crystal  symmetry  system  functional  result
KNaCdO2  C2/c  -  ML-r2SCAN  density 4.01 g/cm³
C8H21O4PS  P63/mmc  -  ML-r2SCAN shifted to the HSE06 gap  refractive index at 589 nm (along c) 1.57
NbC(100) grown on InGaO3(0001)  -  -  ML-r2SCAN+rVV10  interface dipole -0.86 eV
La2Zn4AuGa3  P-4m2  -  ML-r2SCAN  colour CIELAB (L*) 79.8
Ti3B8H2C3  Cm  -  ML-r2SCAN  Poisson ratio 0.183
ScMgCo4  F-43m  -  ML-r2SCAN  interband ε2 (1.25 eV) 39.0
SrSn5  P6/mmm  -  ML-r2SCAN  sunlight absorbed by an opaque piece 23.1 %
La7TiAg2N2  Fmm2  -  ML-r2SCAN  reflectance (450 nm) 47.7 %
AlCr3O8  C2/m  -  ML-r2SCAN+U  vibrational free energy (50 K) 83.3 meV/atom
Zr3SN  Cmcm  -  ML-r2SCAN  permittivity at 633 nm (ε2) 21.2
Zn2Rh  Pnma  -  ML-r2SCAN  reflectance (650 nm) 56.8 %
ScB4P4N  R3m  -  ML-DD-r2SCANH  excess of the least direct gap over the band gap by DD-r2SCANH 0.857 eV
Tl2CdNpS4  P2/m  -  ML-r2SCAN+rVV10  electron density of states mass 4.7 m_e
ZrHf4N6  Cmcm  neutral Va_N center  ML-r2SCAN  change of the net moment by a vacancy -0.001 μB
Ta7TiCu2Ge2  C2  -  ML-r2SCAN  rms Fermi velocity 2.26 ×10⁵ m/s
IrNS  C2/m  -  ML-r2SCAN+U+rVV10 and HSE06  strongest infrared line's intensity 137 km/mol